These calculated values have been blurred a little, so none is exact

approximate HSE06 run on zinc-blende GaAs, O occupying one As site and the Si_As substitutional defect side by side (remark: the host may rearrange around O_As–Si_As(-2)) finished: transition level above valence band (0/-2) = 1.07 eV
approximate HSE06 run on alpha-Al2O3, complex of C replacing an O atom and La at an Al site (remark: the host may rearrange around C_O–La_Al(+2)) finished: +2/0 charge-state transition energy above the VBM = 3.44 eV